Approximate values: calculated results with some random noise added.

Result for 1L-MoTe₂/1L-antimonene, approximate r2SCAN+rVV10 with HSE06 band edges level, electron barrier from the lower sheet into the upper: about -0.2 eV.
For HfS2 on CdPSe3, the approximate r2SCAN+rVV10 with HSE06 band edges electron barrier from the lower sheet into the upper is -0.7 eV.
For phosphorene on PdSe2, the electron barrier from the lower sheet into the upper at the approximate r2SCAN+rVV10 with HSE06 band edges level of theory is about -0.71 eV.
Note that the approximate r2SCAN+rVV10 with HSE06 band edges electron barrier from the lower sheet into the upper for Mo0.25W0.75Te2 on WSSe is 0.21 eV.
For the electron barrier from the lower sheet into the upper of 1L-Bi₂Te₂Se/1L-SnS, approximate r2SCAN+rVV10 with HSE06 band edges yields about -1.40 eV.
In this work, the electron barrier from the lower sheet into the upper for 1L-Mo₀.₇₅W₀.₂₅S₂/1L-PtSeTe at the approximate r2SCAN+rVV10 with HSE06 band edges level is about -0.28 eV.
For reference, the approximate r2SCAN+rVV10 with HSE06 band edges electron barrier from the lower sheet into the upper for SnSe2 on MoS2 is about -1.00 eV.
